Surrogate-model predictions

Calculations on Pm$\bar{3}$m ThTe(110) grown on P$\bar{3}$m1 Mg$_3$Sb$_2$(0001) with surrogate r2SCAN+rVV10 (remark: this method failed a lab check: work of separation) yield an ideal work of separation of 1.24 J/m^2.

Calculations on Pnma SrH$_2$(001) grown on Cmcm InVO$_4$(010) with surrogate r2SCAN+rVV10 yield an ideal work of separation of 1.25 J/m^2.

With surrogate r2SCAN+rVV10, we obtain for Fd$\bar{3}$m YPt$_2$(110) grown on Fd$\bar{3}$m HfMo$_2$(100) an ideal work of separation of 4.35 J/m^2.

Calculations on C2/m TiO(001) grown on Cmcm SrSn(010) with surrogate r2SCAN+rVV10 yield an ideal work of separation of 1.29 J/m^2.